Estimated by a model fitted to DFT

Task: estimate the ML-HSE06 result for a complex of tantalum substituting for beryllium and a beryllium atom at an interstitial site in wurtzite BeO.
Answer: energy lowering upon pairing, Ta_Be(+3) + Be_i(+2) → Ta_Be–Be_i(+5) -3.27 eV

Task: estimate the surrogate HSE06 result for a complex of an extra, interstitial H atom and a Li_i interstitial in baddeleyite-type HfO2.
Answer: binding energy of the pair in charge state 0 0.6 eV

Task: estimate the ML-estimated HSE06 result for As on O's site next to Zr on Si's site in hafnon, HfSiO4.
Answer: binding energy (positive if they attract) (As_O(-1) + Zr_Si(0) → As_O–Zr_Si(-1)) 0.22 eV

Task: estimate the ML-HSE06 result for the Ca_Zr-In_Zr complex in monoclinic ZrO2.
Answer: binding energy of the pair in charge state 0 0.82 eV

Task: estimate the estimated HSE06 result for a complex of Al at a Zr site and Ca in place of one Hf atom in Hf0.5Zr0.5O2 in hafnia's polar orthorhombic form, with Hf and Zr in alternate (001) planes.
Answer: energy gain upon Al_Zr(0) + Ca_Hf(0) → Al_Zr–Ca_Hf(0) 1.17 eV

Q: What does estimated HSE06 give for one Cl atom in place of a host N atom next to C at a site normally held by N in cubic BN?
A: The neutral complex dissociation energy is 4.95 eV.

Task: estimate the surrogate HSE06 result for the Ge_Ga-Sb_Ga pair in β-Ga2O3.
Answer: binding energy (positive if they attract) (Ge_Ga(+1) + Sb_Ga(+2) → Ge_Ga–Sb_Ga(+3)) -0.66 eV

Task: estimate the surrogate HSE06 result for a complex of an Al atom occupying a Ga site and a K atom at an interstitial site in zinc-blende GaP in F-43m.
Answer: association energy for Al_Ga(0) + K_i(+1) → Al_Ga–K_i(+1) 0.05 eV

Task: estimate the estimated HSE06 result for Ca on Al's site next to interstitial K in θ-Al2O3.
Answer: charge-conserving binding energy for Ca_Al(+1) + K_i(+1) → Ca_Al–K_i(+2) 0.06 eV

Task: estimate the estimated HSE06 result for substitutional P on the Si site paired with a single Br atom replacing Si at nearest-neighbour distance in diamond cubic Si.
Answer: binding energy (positive if they attract) (between neutral defects) 1.19 eV

Q: What does ML-predicted HSE06 give for the 1NN complex of Cu at an interstitial site with a single Si atom replacing C in diamond?
A: The pair binding energy for a Fermi level at the valence band's top is 0.09 eV.

Task: estimate the estimated HSE06 result for the La-on-In substitution adjacent to the Mo-on-In substitution in bixbyite In2O3.
Answer: fixed-charge binding energy for La_In(0) + Mo_In(+1) → La_In–Mo_In(+1) 0.15 eV

Q: What does estimated HSE06 give for the O_As-Sc_Ga complex in zinc-blende GaAs?
A: The neutral-state association energy is 0.84 eV.

Q: What does ML-predicted HSE06 give for a nearest-neighbor pair of an extra, interstitial K atom and interstitial Cr in wurtzite ZnO?
A: The association energy for Cr_i(+1) + K_i(+1) → Cr_i–K_i(+2) is -0.31 eV.

Task: estimate the estimated HSE06 result for a complex of chlorine replacing an oxygen atom and interstitial chromium in Cu2O in Pn-3m.
Answer: binding energy (positive if they attract) (between neutral defects) 1.21 eV

Q: What does surrogate HSE06 give for the N-on-C substitution and Zr substituting for C side by side in 4H-SiC in P63mc?
A: The E_B (neutral) is 0.48 eV.

Q: What does ML-estimated HSE06 give for Ge on Ga's site next to interstitial Cu in wurtzite GaN?
A: The pair binding energy for a Fermi level at the conduction band's bottom is 0.78 eV.

Task: estimate the ML-predicted HSE06 result for a nearest-neighbor pair of niobium replacing an yttrium atom and a N_O substitution in bixbyite Y2O3.
Answer: energy released by the reaction N_O(+2) + Nb_Y(+2) → N_O–Nb_Y(+4) -0.62 eV

Task: estimate the ML-estimated HSE06 result for Mn at a Mg site next to a N_i interstitial in rock-salt MgO.
Answer: fixed-charge binding energy (q = -2) 0.32 eV

Q: What does ML-predicted HSE06 give for the 1NN complex of substitutional Ga on the Ge site with Cu at an interstitial site in rutile GeO2 in P42/mnm?
A: The pair binding energy for a Fermi level at the valence band's top is 1.04 eV.

Q: What does ML-estimated HSE06 give for an extra Fe atom between lattice sites in the first coordination shell of Ge on the Ga sublattice in CuAu-I ordered InGaAs2 in P-4m2 (an ordered alloy)?
A: The charge-conserving binding energy for Ge_Ga(+1) + Fe_i(+1) → Ge_Ga–Fe_i(+2) is -0.34 eV.

Q: What does surrogate HSE06 give for substitutional O on the Al sublattice beside Na at a La site in rhombohedral LaAlO3 in R-3c?
A: The binding energy in the neutral charge state is 3.78 eV.

Task: estimate the surrogate HSE06 result for a nearest-neighbor pair of an extra, interstitial lithium atom and a F_O substitution in rutile SnO2.
Answer: binding energy (positive if they attract) (between neutral defects) -0.34 eV

Task: estimate the surrogate HSE06 result for a V_Si vacancy beside substitutional Nb on the Si sublattice in low quartz (SiO2).
Answer: binding energy of the pair in charge state -2 3.98 eV